Estimates, from a fitted model

# ML-estimated Debye temperature [K]; ML-estimated volume per atom [Å³ per atom]; ML-estimated rigidity modulus [GPa]
H3O22Ta3Te5, 337 12.62 43.7
Na2BeH2SeC4N4, 250 14.76 8.2
SiC3H2Se, 230 14.85 7.6
Cd2CsSe3, 150 31.9 11.0
Al2Cu3O18Si6, 552 12.04 47.3
Al9As14CoIn3Yb, 291 22.9 31.6
TlSr2CaF2O7 (P4/mmm), 330 14.27 33.5
H8CN5ClO3, 305 9.70 7.5
CeGa13 (Fm-3c), 277 18.83 35.0
Br8Ga2Ni, 140 30.4 7.3
Re3B0.98Al0.02, 383 12.22 171
BNiPd, 388 10.48 71
Br2F6SbV (Cmce, No. 64), 167 19.55 7.6
Ta3N, 327 14.39 122
InOSm3 (Pm-3m, No. 221), 260 23.3 46.1
As2Mn5, 315 14.34 42.0